Properties predicted by machine learning for possibly hypothetical materials (not first-principles results):

## Au9Ti2Zn in P4/mmm
ML-r2SCAN meta-GGA results
vF,rms: 3.60 ×10⁵ m/s

## AlAu4Sc in C2/m
ML-r2SCAN meta-GGA results
vF,rms: 7.55 ×10⁵ m/s

## Co6ScSn6 in P6/mmm
ML-r2SCAN meta-GGA results
vF,rms: 2.51 ×10⁵ m/s

## Co6Mn6Y in P6/mmm
ML-r2SCAN meta-GGA results
vF,rms: 2.42 ×10⁵ m/s

## Ru3ScTi2 in P4/mmm
ML-r2SCAN meta-GGA results
vF,rms: 7.26 ×10⁵ m/s

## Ag3Br8Np in R-3m
ML-r2SCAN+rVV10 results
vF,rms: 1.31 ×10⁵ m/s

## Al5Ni2Sc5 in P-6m2
ML-r2SCAN meta-GGA results
vF,rms: 3.84 ×10⁵ m/s

## As10AuFSc4 in P1
ML-r2SCAN meta-GGA results
vF,rms: 4.71 ×10⁵ m/s

## Cu4Dy3Sn4 in Immm
ML-r2SCAN meta-GGA results
vF,rms: 6.55 ×10⁵ m/s

## C2LuV2 in I4/mmm
ML-r2SCAN meta-GGA results
vF,rms: 3.96 ×10⁵ m/s

## Al2C2MnRu5 in P4/mbm
ML-r2SCAN meta-GGA results
vF,rms: 3.11 ×10⁵ m/s

## Ca6PdZn2 in P-62m
ML-r2SCAN meta-GGA results
vF,rms: 3.79 ×10⁵ m/s

## Ni2PrRh in Pmma
ML-r2SCAN meta-GGA results
vF,rms: 3.25 ×10⁵ m/s

## InSb6As8 in R-3
ML-r2SCAN+rVV10 results
vF,rms: 4.05 ×10⁵ m/s

## Ga24Sn3Pd10Pb4Se18 in R-3
ML-r2SCAN meta-GGA results
vF,rms: 4.22 ×10⁵ m/s

## Ge4Mg4Sm3 in Immm
ML-r2SCAN meta-GGA results
vF,rms: 4.54 ×10⁵ m/s